Estimated by a model fitted to DFT

monoclinic HfO2, N at an interstitial site adjacent to the La-on-Hf substitution
functional: surrogate HSE06
remark: shallow levels aren't counted
transition level above valence band (+1/0): 2.13 eV